Formula & Symmetry & Functional & Remark & Result \\
\hline
Sc(0001)/CeO$_2$(111) stack & - & ML-r²SCAN+rVV10 & this method failed a lab check & work of separation 3.32 J/m² \\
Cmce Ga(111) on Pnma Tl2BeF4(100) & - & ML-r²SCAN+rVV10 with HSE06 band edges & this method failed a lab check & electron barrier 1.88 eV \\
WRe$_4$In$_4$ & Cmcm, #63 & ML-r²SCAN, quasi-harmonic to first order & - & mean linear thermal expansion at 300 K by r2SCAN 8.7 10⁻⁶/K \\
Zr$_6$V$_4$B$_3$Mo$_2$C$_6$ & P3m1, #156 & ML-DFT-r2SCAN & - & energy of formation -0.73 eV/atom \\